orthorhombic NaHgSI (Pmma, orthorhombic)
functional: ML-hybrid DFT (HSE06)
electronic part of the relative permittivity (ε_el): 4.15

amorphous Fe38Bi33Zr29 oxynitride with 36% N
functional: ML-r2SCAN+rVV10
remark: a learned potential made the glass
ρ: 6.69 g cm⁻³

alpha-BaCu2Se2, Ba-site K, in the growth that favours it most
functional: ML-r2SCAN+rVV10 with HSE06 band edges
remark: further charges may be stable
defect formation energy at mid-gap: -0.56 eV

amorphous HfSiO4 with a crystalline NbTi overlayer, interfacial oxygen 4.5 nm⁻²
functional: ML-DFT (r2SCAN)
remark: a learned potential made the glass; this method failed a lab check
effective work function: 4.07 eV

a-SiO2/a-HfO2 interface with Ho–Y oxide interlayer (cation ratio 50:50)
functional: ML-DFT (r2SCAN)
remark: a learned potential made the glass; this method failed a lab check; the HfO2 is largely crystalline
threshold voltage shift: -0.366 V

Ti host with Pd solute at T = 500 K
functional: ML-DFT (r2SCAN)
Gibbs free energy of grain boundary segregation: -0.33 eV

orthorhombic Ag2InAlO4 (Pbcn, orthorhombic)
functional: ML-DFT (r2SCAN)
remark: without LO-TO splitting
ω_max(Γ): 732 cm-1

tetragonal ZnSiP2(101) slab (I-42d, tetragonal), from the bulk band edges
functional: ML-hybrid DFT (HSE06)
VBM depth below vacuum: 5.39 eV

orthorhombic Ba4TiCo2O10 (Cmc2_1, orthorhombic)
functional: ML-DFT (r2SCAN)
m_h*: 9.1 mₑ

monoclinic Ni3Sn4(100)/γ-Ca2GeO4(010) interface
functional: ML-r2SCAN+rVV10
remark: this method failed a lab check
work of separation (WoS): 1.26 J m-2

Zn0.25Cd0.75Se/Zn0.375Cd0.625Se0.9375Te0.0625 on InP(001)
functional: ML-HSE06+SOC
remark: this method failed a lab check
CBO (Zn0.375Cd0.625Se0.9375Te0.0625 − Zn0.25Cd0.75Se): 0.10 eV

Ni(001)/ScPO4(100) (zircon type) stack
functional: ML-r2SCAN+rVV10 with HSE06 band edges
n-type Schottky barrier height: 2.20 eV

triclinic Cs3CaEu4Mo8O32 (P1, triclinic)
functional: ML-DFT (r2SCAN)
heat of formation: -2.57 eV per atom

orthorhombic NiLa2TiO6 (Cmcm, orthorhombic)
functional: ML-DFT (r2SCAN)
heat of formation: -3.18 eV per atom

monoclinic CuGaSeS (Cc, monoclinic), Se monovacancy
functional: ML-r2SCAN with HSE06 band edges
remark: further charges may be stable
acceptor level (0/−1) above E_v: 1.31 eV

LiBS3 (Pnma)
functional: ML-DFT (r2SCAN)
m_e*: 0.90 mₑ

orthorhombic InVO4 (Cmcm, orthorhombic), In-site Cd, in the growth that favours it most
functional: ML-r2SCAN with HSE06 band edges
remark: further charges may be stable
defect formation energy at mid-gap: 0.78 eV

monoclinic Ba2Sb3O8(OH) (P2_1/m, monoclinic)
functional: ML-r2SCAN+U
m_e*: 0.96 mₑ

Al host with Nb solute at T = 900 K
functional: ML-DFT (r2SCAN)
Gibbs free energy of grain boundary segregation: -0.36 eV

monoclinic La2O2(O2) (C2/m, monoclinic), O-site Nb
functional: ML-r2SCAN with HSE06 band edges
remark: further charges may be stable
acceptor level (0/−1) above E_v: 3.62 eV

a-Si0.52Mg0.35B0.13O1.58
functional: ML-r2SCAN+rVV10
remark: a learned potential made the glass
elastic modulus (E): 77 GPa

orthorhombic Sr2RhAl2 (Amm2, orthorhombic)
functional: ML-DFT (r2SCAN)
shear modulus G: 21.9 GPa

monoclinic GdSc6WN9 (C2/c, monoclinic)
functional: ML-DFT (r2SCAN)
m_e*: 0.38 mₑ

trigonal CaAl2CO2 (P-3m1, trigonal), C-site S
functional: ML-r2SCAN with HSE06 band edges
remark: further charges may be stable
acceptor level (0/−1) above E_v: 2.89 eV

BL CuCN2H3
functional: ML-r2SCAN+rVV10
remark: this method failed a lab check
reversible work of separation per unit interface area: 0.352 J m-2

monoclinic CaBi2ZrS6 (P2/c, monoclinic)
functional: ML-r2SCAN+rVV10, quasi-harmonic to first order
direction-averaged linear expansion coefficient α_L(300 K) computed with the r2SCAN functional: 10.0 10⁻⁶/K

CaZn2As2 (P-3m1), C on As's site
functional: ML-r2SCAN with HSE06 band edges
remark: further charges may be stable
acceptor level (0/−1) above E_v: 0.00 eV

orthorhombic Ir3Fe4 (Immm, orthorhombic)
functional: ML-DFT (r2SCAN)
bulk modulus B: 230 GPa

orthorhombic Ni3Si (Pmmn, orthorhombic), neutral Si monovacancy, Si-rich
functional: ML-DFT (r2SCAN)
energy of formation: 3.11 eV

InSb/amorphous LaNbO4 interface
functional: ML-r2SCAN with hybrid band edges
remark: a learned potential made the glass; this method failed a lab check
conduction band discontinuity (LaNbO4 relative to InSb): 2.61 eV

In5SnSb3Se (P1), interstitial Cl
functional: an ML model of the study of a defect (r2SCAN+rVV10, against HSE06's band edges)
remark: further charges may be stable
defect formation enthalpy at mid-gap E_F under the growth conditions most favourable to the defect: 1.41 eV

cubic LiZrIrGe (F-43m, cubic)
functional: ML-r2SCAN, quasi-harmonic to first order
direction-averaged linear expansion coefficient α_L(300 K) computed with the r2SCAN functional: 9.9 10⁻⁶/K